Output of a DFT surrogate for materials that may not exist.

When the (112) surface of TbP2 (Pnma) is calculated with ML-r2SCAN, the F adsorption energy (r2SCAN) is -2.0 eV.